Estimates for ideal, clean interfaces

δ-ZnCl₂(010) on a cubic PbSe(100) substrate
functional: ML-r2SCAN+rVV10
work of interfacial separation: 0.63 J/m^2

tetragonal Ta₂Si(112) on a trigonal MgBe₂N₂(0001) substrate
functional: ML-r2SCAN+rVV10
remark: this method failed a lab check: work of separation
work of interfacial separation: 1.8 J/m^2